ML-DFT-r2SCAN gives Lu15ScO24 in C2 an elastic shear modulus of 75 GPa.
ML-DFT-r2SCAN gives Mn3WO6 in Cmme a κ_L (avg., isotopically pure, 300 K, r2SCAN-BTE) of 2.44 W m-1 K-1.
an ML model of a dielectric-dependent hybrid + spin-orbit coupling gives PbZr0.5Hf0.5O3/Ba0.5Pb0.5SnO3, coherently strained to (001)-oriented KTa0.25Nb0.75O3 (remark: this method failed a lab check) a conduction-band offset (Ba0.5Pb0.5SnO3 minus PbZr0.5Hf0.5O3) of -0.60 eV.
ML-r2SCAN with hybrid band edges predicts that the 4H-SiC/a-Zr0.6Ge0.4O2 interface (remark: a learned potential made the glass; this method failed a lab check) has a conduction band discontinuity (Zr0.6Ge0.4O2 minus 4H-SiC) of 0.62 eV.
ML-r2SCAN+rVV10 predicts that the (31-1) face of Zn(IO3)(OH) in Cc has an ionization potential of 6.81 eV.
ML-DFT-r2SCAN gives Na2Fr8U11W2O44 in P-1 a valence-band hole effective mass of 6.4 m₀.
ML-DFT-r2SCAN gives NdAgSi in Pnma a bare plasma frequency ω_pl of 1.41 eV.
ML-r2SCAN with HSE06 band edges predicts that a film of ScIr on GaN(000-1) (remark: this method failed a lab check) has a Schottky barrier to the conduction band of 0.90 eV.
ML-DFT-r2SCAN predicts that amorphous (B0.66La0.34)2O3 (remark: a learned potential made the glass) has a zero-frequency dielectric constant of 11.3.
ML-r2SCAN with HSE06 band edges predicts that N on S's site in Ag7PS6 in P213 (remark: further charges may be stable) has a (0/-) charge transition level above the VBM of 0.32 eV.
ML-r2SCAN+U gives the (10-10) face of Ca6Ta2Mn4CoO16 in P63/mcm a γ_surf of 1.11 J m-2.
ML-DFT-r2SCAN gives Ti3Al in Pm-3m an orientation-averaged linear expansion coefficient α(300 K) of 8.2 10⁻⁶/K.
ML-r2SCAN+rVV10 with HSE06 band edges gives RuAl(110) deposited on X1 oxyorthosilicate-structured La2SiO5(−101) a Schottky barrier to the conduction band of 2.70 eV.
ML-r2SCAN+rVV10 with HSE06 band edges gives K(110) deposited on B-type pentoxide-structured Ta2O5(111) a Schottky barrier to the conduction band of 0.35 eV.
ML-DFT-r2SCAN predicts that a crystalline NbW electrode on a-ZrO2 (remark: a learned potential made the glass) has an unrelaxed work of adhesion of 3.30 J m-2.
ML-r2SCAN+rVV10 predicts that RuAl(110) on MgB2(10−11) (aluminium diboride structure) (remark: this method failed a lab check) has an interfacial work of separation of 3.36 J m-2.